Approximate values: calculated results with some random noise added.

For Ga0.9375Al0.0625N/In0.25Al0.3125Ga0.4375N on GaN(0001) (remark: this method failed a lab check: barrier for holes), approximate HSE06 + SOC gives the valence-band offset (Al0.0625Ga0.9375N minus In0.25Al0.3125Ga0.4375N) as -0.3 eV.
For a system consisting of Pt_i diffusion in tetragonal ZrSiO4 (I41/amd, No. 141, zircon-type, net charge 0), the approximate DFT-HSE06 E_m along [0 0 1] is 0.95 eV.
Evaluating the conduction-band offset (PbI2 minus GaSe) for PbI2 on GaSe with approximate r2SCAN+rVV10 with HSE06 band edges gives about -1.05 eV.
Density functional theory with approximate DFT-HSE06 puts the interface segregation energy with respect to a bulk-like site in In0.5Al0.5P for Si in place of Al, Ga or In at the interface of In0.5Al0.5P on In0.5Ga0.5P(001) (1.55×10¹⁴ per cm²) at -0.2 eV.
The approximate HSE06 + SOC number for the segregation energy relative to the bulk of boron replacing silicon at site 2, surrounded by 2 Ti, 3 Ge and 1 Si, in an amorphous Ti0.33(Si,Ge)0.67 film contacting Si0.5Ge0.5 (sample 3) is -0.32 eV.
Density functional theory with approximate DFT-HSE06 puts the (2+/+) defect level above the top of the valence band for the Zr–O complex (Zr_Si–O_i) in α-quartz SiO2 (P3221, No. 154) at about 1.2 eV.
